Surrogate-model predictions

* SiC in P63mc, Mg hopping via vacancies, 4H, on Si's site, paired with a vacancy of Si, charge -1: estimated r2SCAN kinetic barrier to long-range diffusion 4.4 eV
* monoclinic HfO2 in P21/c, B substituting for Hf next to a Lu_Hf substitution: estimated HSE06 binding energy (positive if they attract) (between neutral defects) 1.39 eV